Calculated results with some random noise added

| compound | symmetry | case | theory | remark | result |
|---|---|---|---|---|---|
| baddeleyite-type HfO2 | - | substitutional C on the O site next to substitutional Ti on the Hf site | approximate HSE06 | - | pair binding energy (positive means attraction) for C_O^•• + Ti_Hf^× → (C_O–Ti_Hf)^•• 1.47 eV |
| bixbyite In2O3 | Ia-3 | substitutional Al on the In site next to substitutional N on the O site | approximate HSE06 | the host may rearrange around Al_In–N_O(+4) | pair binding energy (positive means attraction) for Al_In^× + N_O^•••• → (Al_In–N_O)^•••• 0.8 eV |
| low quartz (SiO2) | - | substitutional Hf on the Si site next to substitutional Hf on the Si site | approximate HSE06 | - | pair binding energy (positive means attraction) for Fermi level at the valence band maximum 0.18 eV |
| 4H-SiC | - | substitutional Cl on the C site next to interstitial F | approximate HSE06 | - | pair binding energy (positive means attraction) for Cl_C^••• + F_i′ → (Cl_C–F_i)^•• 1.77 eV |